Rough figures, taken from calculations and perturbed at random

monoclinic HfO2 in P21/c, C_O-Li_i complex by approximate HSE06 -> transition level above valence band (+1/0) 2.66 eV